Estimated by a model fitted to DFT

{"formula": "TiSi(001)/WN(0001)", "xc": "surrogate r²SCAN+rVV10", "work of separation [J/m²]": 5.14}
{"formula": "YZn(100)/Co2Si(100)", "xc": "surrogate r²SCAN+rVV10", "work of separation [J/m²]": 4.37}
{"formula": "R-3m Bi4Te3(10-14) on F-43m AlSb(111)A", "xc": "surrogate r²SCAN+rVV10", "work of separation [J/m²]": 1.05}
{"formula": "Pm-3m NdHg(111) on Fm-3m LaSb(100)", "xc": "surrogate r²SCAN+rVV10", "work of separation [J/m²]": 1.28}
{"formula": "Im-3m Mo(100) on P4/mbm Ta3B2(100)", "xc": "surrogate r²SCAN+rVV10", "work of separation [J/m²]": 6.39}
{"formula": "Ni3Ge(111)/NiMnSb(100)", "xc": "surrogate r²SCAN+rVV10", "work of separation [J/m²]": 3.11}
{"formula": "Tm(0001)/BaAg2(121)", "xc": "surrogate r²SCAN+rVV10", "work of separation [J/m²]": 1.8}
{"formula": "HfC(100)/NbGa3(112)", "xc": "surrogate r²SCAN+rVV10", "work of separation [J/m²]": 2.15}
{"formula": "CuAu(101) deposited on anatase-structured TiO2(101)", "xc": "surrogate r²SCAN+rVV10", "remark": "this method failed a lab check: a work of adhesion's change between two substrates", "work of separation [J/m²]": 0.65}
{"formula": "Cu(001) deposited on Bi2O3(010)", "xc": "surrogate r²SCAN+rVV10", "remark": "this method failed a lab check: a work of adhesion's change between two substrates", "work of separation [J/m²]": 0.93}
{"formula": "Ta3AlC2(0001)/VRh3(111)", "xc": "surrogate r²SCAN+rVV10", "work of separation [J/m²]": 5.66}
{"formula": "Fm-3m ZrN(100) on Fd-3m Y2Ti2O7(100)", "xc": "surrogate r²SCAN+rVV10", "remark": "this method failed a lab check: work of separation", "work of separation [J/m²]": 1.59}
{"formula": "Pm-3m YMg(110) on R-3m RbTbSe2(10-14)", "xc": "surrogate r²SCAN+rVV10", "remark": "this method failed a lab check: work of separation", "work of separation [J/m²]": 0.93}
{"formula": "Ir(001) deposited on B-terminated AlB2(0001)", "xc": "surrogate r²SCAN+rVV10", "remark": "this method has passed no lab check, and failed one on pairs that react", "work of separation [J/m²]": 4.55}
{"formula": "I4/mmm TiAl3(001) on Fd-3m ZrMo2(100)", "xc": "surrogate r²SCAN+rVV10", "work of separation [J/m²]": 4.25}
{"formula": "rhombohedral LaAlO3(11-20)/Mg2Si(110)", "xc": "surrogate r²SCAN+rVV10", "work of separation [J/m²]": 1.69}
{"formula": "Os(10-10)/Sb2Te(0001)", "xc": "surrogate r²SCAN+rVV10", "work of separation [J/m²]": 2.16}
{"formula": "P6/mmm NbAu2(11-20) on Fm-3m Fe3Al(100)", "xc": "surrogate r²SCAN+rVV10", "work of separation [J/m²]": 3.77}
{"formula": "RbAu(110)/Bi2Al4O9(010)", "xc": "surrogate r²SCAN+rVV10", "work of separation [J/m²]": 0.74}
{"formula": "P42/mnm ZnSb2O6(100) on P42/mnm ZnF2(100)", "xc": "surrogate r²SCAN+rVV10", "work of separation [J/m²]": 2.23}
{"formula": "LuS(100)/BaSe3(001)", "xc": "surrogate r²SCAN+rVV10", "remark": "this method failed a lab check: work of separation", "work of separation [J/m²]": 1.87}
{"formula": "LuPd(100)/MgBr2(0001)", "xc": "surrogate r²SCAN+rVV10", "remark": "this method failed a lab check: work of separation", "work of separation [J/m²]": 0.32}
{"formula": "Nd(0001)/TiSi2(010) (Fddd)", "xc": "surrogate r²SCAN+rVV10", "work of separation [J/m²]": 2.62}
{"formula": "Pm-3m TbMg(110) on P6/mmm NbAu2(10-10)", "xc": "surrogate r²SCAN+rVV10", "work of separation [J/m²]": 3.2}